Predictions of a model fitted to DFT (not calculations)

1. GaP(110) [F-43m] with a BaSe(100) [Fm-3m] overlayer: ML-r2SCAN+rVV10 (remark: this method failed a lab check) work of separation 0.4 J/m²
2. Ce3HoGa15Fe6Pt3 in R3m: ML-r2SCAN meta-GGA bulk modulus 106 GPa
3. Y3GaO6 in P-1: ML-HSE06, on the structure from r2SCAN electronic permittivity in HSE06 3.5
4. Sr2MgSb2 in Cmc21: ML-HSE06 hybrid DFT electronic permittivity 8